tetragonal Er2BaSe4 (I-42d), antimony-on-selenium substitution by an ML model of the study of a defect (r2SCAN+rVV10, against HSE06's band edges) (remark: further charges may be stable) => ΔHf of the defect at EF = E_VBM + Eg/2 in its most favorable growth limit 1.34 eV
gamma-Sr2GeSe4, carbon-on-selenium substitution, at the defect's most favorable μ limit by ML-r2SCAN+rVV10 with HSE06 band edges (remark: further charges may be stable) => energy of defect formation with the Fermi level at the gap centre 4.49 eV
tetragonal AgBaTeF (P4/nmm), fluorine monovacancy, at the defect's most favorable μ limit by ML-r2SCAN with HSE06 band edges (remark: further charges may be stable) => energy of defect formation with the Fermi level at the gap centre 1.61 eV
BiAlO3 (R3c), interstitial H by an ML model of the study of a defect (r2SCAN, against HSE06's band edges, with one trapped carrier's self-interaction removed) (remark: further charges may be stable) => ΔHf of the defect at EF = E_VBM + Eg/2 in its most favorable growth limit 0.97 eV
Sc2Mo3O12 (Pbcn), N on O's site, in the growth that favours it most by ML-r2SCAN with HSE06 band edges (remark: further charges may be stable) => energy of defect formation with the Fermi level at the gap centre 3.39 eV
orthorhombic ZnK2Cl4 (Pna2_1), sulfur-on-chlorine substitution by an ML model of the study of a defect (r2SCAN+rVV10, against HSE06's band edges) (remark: further charges may be stable) => ΔHf of the defect at EF = E_VBM + Eg/2 in its most favorable growth limit 1.13 eV
orthorhombic ScAgS2 (Pna2_1), gallium-on-silver substitution, at the defect's most favorable μ limit by ML-r2SCAN with HSE06 band edges (remark: further charges may be stable) => energy of defect formation with the Fermi level at the gap centre 1.43 eV
tetragonal Ag2S (P4_32_12), holmium-on-silver substitution, at the defect's most favorable μ limit by ML-r2SCAN with HSE06 band edges (remark: further charges may be stable) => energy of defect formation with the Fermi level at the gap centre 1.57 eV
BaGeTe2 (Pm), interstitial H by an ML model of the study of a defect (r2SCAN+rVV10, against HSE06's band edges) (remark: further charges may be stable) => ΔHf of the defect at EF = E_VBM + Eg/2 in its most favorable growth limit 1.40 eV
K4Mg6Te3Se3S6 (P21), Se on Te's site, in the growth that favours it most by ML-r2SCAN+rVV10 with HSE06 band edges (remark: further charges may be stable) => energy of defect formation with the Fermi level at the gap centre 0.07 eV
rhombohedral PuCe3K3S8 (R-3m), praseodymium-on-sulfur substitution, at the defect's most favorable μ limit by ML-r2SCAN+rVV10 with HSE06 band edges (remark: further charges may be stable) => energy of defect formation with the Fermi level at the gap centre 2.74 eV
cubic Cu3Sm3Sb4 (I-43d), hydrogen at an interstitial site by an ML model of the study of a defect (r2SCAN, against HSE06's band edges) (remark: further charges may be stable) => ΔHf of the defect at EF = E_VBM + Eg/2 in its most favorable growth limit 1.47 eV
NiScAlS4 (Cc), Si on Al's site, in the growth that favours it most by ML-r2SCAN with HSE06 band edges (remark: further charges may be stable) => energy of defect formation with the Fermi level at the gap centre 0.41 eV
tetragonal GaMnSi (I4mm), sulfur at an interstitial site, at the defect's most favorable μ limit by ML-r2SCAN with HSE06 band edges (remark: further charges may be stable) => energy of defect formation with the Fermi level at the gap centre 4.51 eV
Tl3CdICl4 (C2/m), S on Cl's site by an ML model of the study of a defect (r2SCAN+rVV10, against HSE06's band edges, with one trapped carrier's self-interaction removed) (remark: further charges may be stable) => ΔHf of the defect at EF = E_VBM + Eg/2 in its most favorable growth limit 0.13 eV
Ga2Se3 (Cc), Be on Ga's site by an ML model of the study of a defect (r2SCAN, against HSE06's band edges, with one trapped carrier's self-interaction removed) (remark: further charges may be stable) => ΔHf of the defect at EF = E_VBM + Eg/2 in its most favorable growth limit 0.18 eV
CO2-I, aluminum at an interstitial site by an ML model of the study of a defect (r2SCAN+rVV10, against HSE06's band edges) (remark: further charges may be stable) => ΔHf of the defect at EF = E_VBM + Eg/2 in its most favorable growth limit 5.45 eV
Y3IrO6 (R-3), interstitial N by an ML model of the study of a defect (r2SCAN, against HSE06's band edges, with one trapped carrier's self-interaction removed) (remark: further charges may be stable) => ΔHf of the defect at EF = E_VBM + Eg/2 in its most favorable growth limit 3.23 eV
monoclinic LiGeSiP3 (Cm), sodium at an interstitial site by an ML model of the study of a defect (r2SCAN, against HSE06's band edges) (remark: further charges may be stable) => ΔHf of the defect at EF = E_VBM + Eg/2 in its most favorable growth limit 1.56 eV
orthorhombic ZnCu2SiS4, sulfur self-interstitial, at the defect's most favorable μ limit by ML-r2SCAN with HSE06 band edges (remark: further charges may be stable) => energy of defect formation with the Fermi level at the gap centre 2.87 eV
tetragonal GaInAg2Se4 (I-4), silver-on-indium antisite defect, at the defect's most favorable μ limit by ML-r2SCAN+rVV10 with HSE06 band edges (remark: further charges may be stable) => energy of defect formation with the Fermi level at the gap centre 0.96 eV
tetragonal SnZnP2 (I-42d), tin-on-zinc antisite defect, at the defect's most favorable μ limit by ML-r2SCAN with HSE06 band edges (remark: further charges may be stable) => energy of defect formation with the Fermi level at the gap centre 0.89 eV
tetragonal LiNaTe (P4/nmm), tellurium monovacancy, at the defect's most favorable μ limit by ML-r2SCAN+rVV10 with HSE06 band edges (remark: further charges may be stable) => energy of defect formation with the Fermi level at the gap centre 0.61 eV
monoclinic Al2Cu2TeSe3 (C2), zinc-on-copper substitution, at the defect's most favorable μ limit by ML-r2SCAN with HSE06 band edges (remark: further charges may be stable) => energy of defect formation with the Fermi level at the gap centre 0.69 eV